| crystal | symmetry | method | colour CIELAB (L*) |
|---|---|---|---|
| AgMgRhCa | F-43m | ML-r2SCAN | 83 |
| Pr4Cu3Sb8 | P-42m, #111 | ML-r2SCAN | 72 |
| Y3MgAg8 | R3m, #160 | ML-r2SCAN | 83 |
| La2Pd6Zn3 | P-62m | ML-r2SCAN | 78 |
| Ce2SmSb3Pd3 | P3m1, #156 | ML-r2SCAN | 73 |
| BaScPd6 | P4/mmm, #123 | ML-r2SCAN | 76 |
| Hf2BSn | R-3m, #166 | ML-r2SCAN | 77 |
| Fe18Co5Mo3W12 | P63/mmc, #194 | ML-r2SCAN | 81 |
| LaNi2Ge | P63/mmc, #194 | ML-r2SCAN | 76 |
| Gd2MgSi6 | I-42m, #121 | ML-r2SCAN | 82 |
| Zr3MoMn8 | R3m | ML-r2SCAN | 79 |
| LaInNi10 | Pmmm, #47 | ML-r2SCAN | 83 |
| Ti2Rh3Al | P-3m1, #164 | ML-r2SCAN | 73 |
| MgPd14Os | P4/mmm, #123 | ML-r2SCAN | 87 |
| Ba6ON2Cl3 | C2/m, #12 | ML-r2SCAN | 40 |
| YCaPt | P21/m, #11 | ML-r2SCAN | 80 |